AgGeO(AsO4) [C2/c], (20-1) surface / ML-DFT (r2SCAN) / valence band maximum below the vacuum level 6.42 eV
Ba4Ge2O [#11] / ML-r2SCAN+rVV10 / predicted energy gap 0.00 eV
ilmenite-type TiCoO3(10-14) surface, from the bulk band edges / ML-r2SCAN+U / valence band maximum below the vacuum level 6.67 eV
GaAs0.3125Sb0.6875–In0.3125Al0.5Ga0.1875As heterointerface on GaSb(110) / ML-HSE06+SOC (remark: this method failed a lab check) / ΔEc (In0.3125Al0.5Ga0.1875As relative to GaAs0.3125Sb0.6875) -0.11 eV
Y3PS6 [#36] / ML-DFT (r2SCAN) / electron band mass 1.27 m_e
Sc4AlSb3 [#194] / ML-DFT (r2SCAN) / predicted energy gap 0.00 eV
BaNd2ZnS5(112) surface [#140] / ML-DFT (r2SCAN) / specific surface energy 0.64 J m-2
In0.1875Al0.1875Ga0.625As0.5Sb0.5/In0.625Ga0.375As on InP(001) / ML-HSE06+SOC (remark: this method failed a lab check) / ΔEc (In0.625Ga0.375As relative to In0.1875Al0.1875Ga0.625As0.5Sb0.5) -0.66 eV